formula & space group & theory & widest phonon gap [cm-1] \\
\hline
Co6GaNb5 & Cmmm & ML-r²SCAN & 0 \\
SrAg2GeSeS3 & P1 & ML-r2SCAN+rVV10 & 62 \\
Sr2BaTeO6 & I4/m & ML-r²SCAN & 90 \\
UAl2O6 & C2/c & ML-r2SCAN+rVV10 & 1 \\
Ca2SrSi6O12N2 & P-3 & ML-r²SCAN & 110 \\
BaY3(PO4)3 & Imma & ML-r2SCAN+U & 253 \\
Sc3GaC & Pm-3m & ML-r²SCAN & 90 \\
Cs2NaTbF6 & P-1 & ML-r2SCAN+rVV10 & 72 \\
Al2ZnGe22Te7 & R3m & ML-r²SCAN & 35 \\
BaCa3Se4 & P63/mmc & ML-r2SCAN+rVV10 & 0 \\
Na2BaP4O12 & P4/nbm & ML-r²SCAN & 80 \\
AlZn3In2Cu3Se9 & Cc & ML-r²SCAN & 77 \\
RaMnV(SO4)2F2 & Cm & ML-r2SCAN+U & 240 \\
LiScO2 & P21/c & ML-r²SCAN & 0 \\
Ti4N3 & C2/m & ML-r²SCAN & 108 \\
Na2LiLu3O6 & C2/m & ML-r²SCAN & 11 \\
SrCa2Cd2S5 & R3m & ML-r²SCAN & 7 \\
Nb3Cu2 & P6_3/mcm & ML-r²SCAN & 0 \\
Zn9Si6Ge8Pd4 & C2/m & ML-r²SCAN & 27 \\
MgF2 & Pbcn & ML-r²SCAN & 0 \\
YZr2Sc9Bi2Sb6 & Cc & ML-r2SCAN+rVV10 & 3 \\
SrYO2F & P2_1/m & ML-r²SCAN & 8 \\
NSbO4 & I41md & ML-r²SCAN & 441 \\
TaFe5Ni & R3m & ML-r²SCAN & 7 \\